Estimates, from a fitted model

ML-estimated a-axis lattice constant [Angstrom]
cubic LuF2 [Fm-3m] 5.48
cubic Fe0.16W0.84 [Im-3m] 4.67
tetragonal Li2LaSi2 [I4/mmm] 4.49
cubic Co0.8Sn0.2 [Fm-3m] 5.38
rhombohedral Se6IrBr3 [R-3c] 14.1
cubic Cs2AgTbCl6 [Fm-3m] 11.2
tetragonal DyGe2P2 [I4/mmm] 4.30
tetragonal Y2NiSc4Sn2 [I4/mmm] 8.5
tetragonal BaPr2NiS5 [I4/mcm] 7.6
cubic Ta2.55Ga1.45 [Im-3m] 7.9
GeO [P-43n] 5.03
KScSi2O6 [I41/acd] 9.3
cubic Ba0.5Ca0.5Ti0.6Zr0.4O3 [Pm-3m] 4.22
hexagonal BNaO11P2Zn [P61] 9.0
tetragonal Lu12Fe3.68Pb1.32 [I4/mmm] 10.3
Cs3Na3Co2F12 [Ia-3d] 10.0
PrNi12 [I4/mmm] 7.5
tetragonal YFe8.6Al3.4 [I4/mmm] 7.4
trigonal Ba3Na2P4Sn [P-3m1] 8.1
hexagonal Rb3Ta3Si2O13 [P-62m] 9.9
hexagonal KFe3Te3 [P63/m] 8.5
hexagonal GaBe3Te3 [P63/m] 7.9
hexagonal Ti0.5V0.5La2 [P6/mmm] 9.4
Se5O4F22 [I41/a] 7.8